Predictions of a model fitted to DFT

formula	space group	functional	result
Tb2Ni2Cu5 intermetallic	Pmmm	ML-DFT-PBEsol	E_f -0.27 eV/atom
rhodium nickel germanide (Rh2NiGe)	Pmmn	ML-DFT-r2SCAN	free-carrier plasma frequency 3.69 eV